Approximate values from a learned model for materials that may not exist

formula	space group	case	functional	remark	result
HoFe₆Ge₆	No. 63	-	ML-r2SCAN	-	ε_2 at 1 eV excluding the intraband (Drude) term 34.1
CsLaTeSe	No. 186	-	ML-r²SCAN+rVV10	-	crystal binding energy relative to isolated atoms 4.46 eV atom⁻¹
Ti₄MnB₆	No. 65	-	ML-r2SCAN	-	elastic constant C13 99 GPa
KGdO₂	No. 166	-	ML-r²SCAN+rVV10 and PBEsol	-	total intensity of the IR-active modes 2573 km/mol
CuH₄Ir₃C₃S₈O₄	No. 5	-	ML-r²SCAN+rVV10	-	gravimetric heat capacity at constant volume (298 K) 0.396 J g⁻¹ K⁻¹
Cu₂HgGeSeS₃	No. 8	magnesium-for-copper substitution	ML-HSE06	further charges may be stable	(+1/0) defect level below the bottom of the conduction band 0.00 eV
Pt3In on AlAs(001)	-	-	ML-r²SCAN with HSE06 band edges	this method failed a lab check	p-SBH 1.03 eV
Fe₅GeTe₂	No. 139	-	ML-r²SCAN+rVV10	-	elastic constant C66 44.9 GPa
VRhCrP₂	No. 25	-	ML-r²SCAN+rVV10	-	Fermi-level spin polarization magnitude 0.3 %
NaMoS₂F₈	No. 66	-	ML-r²SCAN+U shifted to the HSE06 gap	-	n_c(589 nm) 1.68
DyPd₂In₅	No. 8	-	ML-r2SCAN	-	R(650 nm) 62.9 %
TlUCl4	P2/m	-	ML-r²SCAN+rVV10	-	electron density-of-states effective mass 1.62 mₑ
C3H7P4Cl	C2/c	-	ML-r²SCAN+rVV10 shifted to the HSE06 gap	-	Abbe no. 24.2
ScAl₇N₈	No. 8	-	ML-r2SCAN	-	elastic constant C44 109.2 GPa
Ag₂SnHgGe₅S₁₀	No. 1	-	ML-r²SCAN and r²SCAN+rVV10	-	lattice contribution to the static dielectric constant 8.1
Cu₂Mg₅	No. 166	-	ML-r2SCAN	-	imaginary permittivity ε″ at 633 nm 25.2
Si3TePd7Pt2Au24	I4mm	-	ML-r2SCAN	-	mean phonon frequency 108 cm^-1
Y₂CdCu₃Sn₄	No. 194	-	ML-r2SCAN	-	ε_2 at 0.5 eV excluding the intraband (Drude) term 48
Ru₄NiAl₅	No. 123	-	ML-r2SCAN	-	R(633 nm) 46.3 %
PdSnS₄	No. 31	-	ML-r²SCAN+rVV10	-	speed of longitudinal sound waves 3.97 km s⁻¹
MgCd₂S₃	No. 36	-	ML-r2SCAN	-	total intensity of the IR-active modes 1858 km/mol
Mg₂Sc₁₂Cu₂Sn₅Pd₄	No. 187	-	ML-r2SCAN	-	density of states at the Fermi energy including spin-orbit interaction 0.560 per eV per atom
ZrTa₅B₄	No. 12	-	ML-r2SCAN	-	smallest principal Drude plasma energy ħω_p 3.08 eV
CaPt₆Zn₅	No. 65	-	ML-r2SCAN	-	ε_2 at 2 eV excluding the intraband (Drude) term 16.4